# Values estimated by a neural network for possibly hypothetical materials

With ML-r2SCAN meta-GGA, we obtain for GdAg3Se3 [P1] a m_e* of 0.203 m_0.
With ML-r2SCAN meta-GGA, we obtain for DyHfF7 [P21] a m_e* of 2.31 m_0.
Calculations on C3H8NO6PZn [P21/c, #14] with ML-r2SCAN+rVV10 yield a m_e* of 3.4 m_0.
With ML-r2SCAN meta-GGA, we obtain for Ca2BiB3O8 [P4/m, #83] a m_e* of 1.38 m_0.
With ML-r2SCAN meta-GGA, we obtain for CaLu3AlSiO9 [P21/c, #14] a m_e* of 0.49 m_0.
With ML-r2SCAN meta-GGA, we obtain for Ba3Ra3Sb8H4O28 [P-1, #2] a m_e* of 0.44 m_0.
Calculations on OsBeSi [P3112, #151] with ML-r2SCAN meta-GGA yield a m_e* of 0.93 m_0.
With ML-r2SCAN+rVV10, we obtain for ordered InAs0.125P0.875 [Pm, #6] a m_e* of 0.078 m_0.
Calculations on Na2SrPbBr6 [R3, #146] with ML-r2SCAN+rVV10 yield a m_e* of 1.43 m_0.
Calculations on CsAgRe2O8 [P-3m1, #164] with ML-r2SCAN meta-GGA yield a m_e* of 5.4 m_0.
With ML-r2SCAN meta-GGA, we obtain for NiUO4 [R-3m, #166] a m_e* of 6.5 m_0.
Calculations on Er5Nb6N9O45 [P42nm, #102] with ML-r2SCAN+rVV10 yield a m_e* of 8.7 m_0.
Calculations on CsSe2Au3Sb2 [R-3m, #166] with ML-r2SCAN+rVV10 yield a m_e* of 0.242 m_0.
With ML-r2SCAN+rVV10, we obtain for AcHCl2 [R3m] a m_e* of 0.90 m_0.
Calculations on BaMn(AsO4)2 [C2/m, #12] with ML-r2SCAN+U yield a m_e* of 13.6 m_0.
Calculations on Ba2MgGe2F15 [Ima2] with ML-r2SCAN meta-GGA yield a m_e* of 14.4 m_0.